Surrogate-model predictions

Formula & Symmetry & System & Method & Result \\
\hline
4H-SiC & P63mc & K on Si's site next to Sc on Si's site & surrogate HSE06 & binding energy (positive if they attract) (between neutral defects) 0.97 eV \\
monoclinic HfO2 & P21/c & complex formed by an O monovacancy and Mo replacing Hf & estimated HSE06 & binding energy (positive if they attract) (Mo_Hf(+1) + v_O(+2) → Mo_Hf–v_O(+3)) -0.26 eV \\
GaN & - & complex formed by Sc replacing Ga and Sb replacing Ga & ML-HSE06 & binding energy (positive if they attract) (Fermi level at the conduction band's bottom) 0.04 eV \\
beta-Ga2O3 & - & complex formed by the N interstitial and Ge replacing Ga & ML-HSE06 & binding energy (positive if they attract) (Fermi level at the conduction band's bottom) 0.63 eV \\
low quartz (SiO2) & - & complex formed by an O self-interstitial and the Li interstitial & ML-estimated HSE06 & binding energy (positive if they attract) (Fermi level at the valence band's top) -0.88 eV \\
wurtzite AlN & P63mc & Mg on Al's site next to interstitial Be & ML-HSE06 & binding energy (positive if they attract) (Fermi level at mid-gap) 1.62 eV \\
monoclinic ZrO2 & P21/c & complex formed by the Li interstitial and Cl replacing O & ML-estimated HSE06 & binding energy (positive if they attract) (between neutral defects) 0.43 eV \\
Si & - & complex formed by a Si self-interstitial and a substitutional Pt impurity & ML-estimated HSE06 & binding energy (positive if they attract) (Fermi level at the conduction band's bottom) 2.38 eV \\
corundum (Al2O3) & - & complex formed by the F interstitial and the Co interstitial & estimated HSE06 & binding energy (positive if they attract) (between neutral defects) 5.7 eV \\